Estimates for ideal, clean interfaces

ML-r2SCAN+rVV10 predicts that Fm-3m GdSb(100) on P4/nmm HfSiS(001) has an ideal work of separation (W_sep) of 1.2 J/m^2.
ML-r2SCAN+rVV10 predicts that Zn(0001) bonded to wurtzite-structured AlN(11−20) (remark: this method failed its lab check) has a separation work of 1.3 J/m^2.
ML-r2SCAN+rVV10 predicts that PtO₂(110) [Pnnm] with a SnO₂(100) [P4₂/mnm] overlayer has an ideal work of separation (W_sep) of 1 J/m^2.
ML-r2SCAN+rVV10 predicts that Sr₃P₄(100) [Fdd2] with an InTe(100) [Fm-3m] overlayer (remark: this method failed a lab check: work of separation) has an ideal work of separation (W_sep) of 0.9 J/m^2.
ML-r2SCAN+rVV10 gives CaIn₂P₂(0001) [P6₃/mmc] with a MnGa(001) [P4/mmm] overlayer (remark: this method failed a lab check: work of separation) an ideal work of separation (W_sep) of 2.1 J/m^2.
ML-r2SCAN+rVV10 gives Nd₂O₃(01-11) [P-3m1] with a NiSi(111) [Pnma] overlayer (remark: this method failed a lab check: work of separation) an ideal work of separation (W_sep) of 1.5 J/m^2.
ML-r2SCAN+rVV10 gives PtSi(100) [Pnma] with an Al(111) [Fm-3m] overlayer an ideal work of separation (W_sep) of 2.4 J/m^2.
ML-r2SCAN+rVV10 gives RuAl(100) [Pm-3m] with an Ir₃Ge₇(100) [Im-3m] overlayer an ideal work of separation (W_sep) of 4.8 J/m^2.
ML-r2SCAN+rVV10 gives Nb₅B₆(010) [Cmmm] with a Nb₆C₅(021) [C2/m] overlayer an ideal work of separation (W_sep) of 3.8 J/m^2.
ML-r2SCAN+rVV10 predicts that Pm-3m ThTe(110) on Fm-3m LaN(100) (remark: this method failed a lab check: work of separation) has an ideal work of separation (W_sep) of 1.7 J/m^2.
ML-r2SCAN+rVV10 gives Pm-3m PrB6(111) on P63/mmc Ti2AlC(0001) an ideal work of separation (W_sep) of 3.9 J/m^2.
ML-r2SCAN+rVV10 gives HoN(100) [Fm-3m] with a HgF₂(111) [Fm-3m] overlayer an ideal work of separation (W_sep) of 2 J/m^2.
ML-r2SCAN+rVV10 predicts that Pm-3m RuAl(110) on Pm-3m ScAl3(110) has an ideal work of separation (W_sep) of 4.1 J/m^2.
ML-r2SCAN+rVV10 predicts that TaSe₃(001) [P2₁/m] with a NbP(001) [I4₁md] overlayer has an ideal work of separation (W_sep) of 2.6 J/m^2.
ML-r2SCAN+rVV10 gives K(111) [Im-3m] with a Lu(0001) [P6₃/mmc] overlayer an ideal work of separation (W_sep) of 0.8 J/m^2.
ML-r2SCAN+rVV10 gives Pm-3m ZrRu(111) on P63/mcm Hf5Ge3(10-11) an ideal work of separation (W_sep) of 4.4 J/m^2.
ML-r2SCAN+rVV10 predicts that Cu(111) [Fm-3m] with a LuMg(100) [Pm-3m] overlayer has an ideal work of separation (W_sep) of 3.1 J/m^2.
ML-r2SCAN+rVV10 gives Mg(0001) [P6₃/mmc] with a SrSn₂As₂(0001) [R-3m] overlayer an ideal work of separation (W_sep) of 0.6 J/m^2.
ML-r2SCAN+rVV10 gives BP(100) [F-43m] with a CuSbS₂(001) [Pnma] overlayer an ideal work of separation (W_sep) of 1.6 J/m^2.
ML-r2SCAN+rVV10 gives Pm-3m NdCd(110) on R-3m CdCl2(0001) (remark: this method failed a lab check: work of separation) an ideal work of separation (W_sep) of 0.7 J/m^2.
ML-r2SCAN+rVV10 predicts that CoGe₂(110) [Cmce] with a LaRh(111) [Cmcm] overlayer has an ideal work of separation (W_sep) of 2.6 J/m^2.
ML-r2SCAN+rVV10 gives NdCd(110) [Pm-3m] with a ZrSi₂(021) [Cmcm] overlayer an ideal work of separation (W_sep) of 2.3 J/m^2.
ML-r2SCAN+rVV10 gives Si₃N₄(10-10) [P31c] with a ScPd₃(110) [Pm-3m] overlayer (remark: this method failed a lab check: work of separation) an ideal work of separation (W_sep) of 3.1 J/m^2.
ML-r2SCAN+rVV10 gives Pd₇Se₄(010) [P2₁2₁2] with a Fe₄N(100) [Pm-3m] overlayer an ideal work of separation (W_sep) of 3.6 J/m^2.
ML-r2SCAN+rVV10 predicts that Ba(110) on TiSi(110) (FeB structure) (remark: this method has passed no lab check, and failed one on pairs that react) has a separation work of 1.6 J/m^2.
ML-r2SCAN+rVV10 predicts that Be(0001) bonded to Sr-terminated cubic perovskite-structured SrMoO₃(001) (remark: this method has passed no lab check, and failed one on pairs that react) has a separation work of 1.3 J/m^2.
ML-r2SCAN+rVV10 predicts that P63/mmc Ti3SiC2(0001) on C2/m In2Si2O7(110) (remark: this method failed a lab check: work of separation) has an ideal work of separation (W_sep) of 3.7 J/m^2.
ML-r2SCAN+rVV10 gives SrNbO₃(010) [Pnma] with an Ir(111) [Fm-3m] overlayer an ideal work of separation (W_sep) of 3.2 J/m^2.
ML-r2SCAN+rVV10 gives KTaO₃(100) [Pm-3m] with a Bi₂TeO₅(100) [Aem2] overlayer an ideal work of separation (W_sep) of 0.4 J/m^2.
ML-r2SCAN+rVV10 gives Ti₃O(0001) [P-31c] with a NdMg₂(111) [Fd-3m] overlayer an ideal work of separation (W_sep) of 2.9 J/m^2.
ML-r2SCAN+rVV10 predicts that BaBr₂(100) [Pnma] with a CuI(10-10) [P6₃mc] overlayer has an ideal work of separation (W_sep) of 0.2 J/m^2.
ML-r2SCAN+rVV10 predicts that BiSe₂(100) [C2/m] with a Xe(110) [Fm-3m] overlayer has an ideal work of separation (W_sep) of 0.2 J/m^2.